Crystal & Space group & Theory & Remark & Result \\
\hline
amorphous Nb73Si27 oxide & - & ML-r2SCAN+rVV10 & a learned potential made the glass & Young's modulus 61 GPa \\
ZrO2 covered by crystalline AlAg & - & ML-DFT (r2SCAN) & a learned potential made the glass; this method failed a lab check & effective work function 3.64 eV \\
O3Rh3S3Y & #12 & ML-DFT (r2SCAN) & - & formation energy -1.48 eV/atom \\
CaCdO2 & #156 & ML-B3LYP & without LO-TO splitting & highest zone-center phonon 495 cm-1 \\
monolayer GaTe on Re(10-10) & - & ML-r2SCAN+rVV10 with HSE06 band edges & this method failed a lab check & electron barrier 0.86 eV \\
Cd2Sc6Te9 & #189 & ML-DFT (r2SCAN) & - & bulk modulus 39.5 GPa \\
C13H17ClN2O & #2 & ML-r2SCAN+rVV10 & - & shear modulus 5.2 GPa \\
CrNbY6 & #187 & ML-DFT (r2SCAN) & - & plasma frequency 1.83 eV \\